Estimated by a model fitted to DFT

Calculations on vacancy-assisted diffusion of substitutional N on O sites in wurtzite zinc(II) oxide (charge state -1) with surrogate HSE06 yield a migration barrier of 2.78 eV.